At the ML-r2SCAN level, RhTe on top of GaN(000-1) shows an interface energy of 1.47 J/m². At the ML-r2SCAN level, TiRh₃ on top of Si(001) shows an interface energy of -1.00 J/m². At the ML-r2SCAN level, Ni₂B on top of H-terminated diamond(111) shows an interface energy of 1.36 J/m². According to ML-r2SCAN, YB2 on CdSe(000-1) has an interface energy of -0.56 J/m². According to ML-r2SCAN, ScIn₃ on top of Ge(110) has an interface energy of 0.47 J/m². At the ML-r2SCAN level, La₂Ni₃ on top of AlN(10-10) shows an interface energy of 1.29 J/m². At the ML-r2SCAN level, TiC on CdZnTe2(110) shows an interface energy of 0.91 J/m². At the ML-r2SCAN level, Au₃Cu on top of CdS(10-10) shows an interface energy of 0.72 J/m². At the ML-r2SCAN level, NiAs on top of AlGaSb₂(001) shows an interface energy of 0.64 J/m². At the ML-r2SCAN level, NbGe₂ on top of O-terminated diamond(111) shows an interface energy of -2.57 J/m². According to ML-r2SCAN, VPd2 on In2AsP(001) has an interface energy of 0.13 J/m². At the ML-r2SCAN level, BeAu on top of 6H-SiC(000-1) shows an interface energy of 1.55 J/m².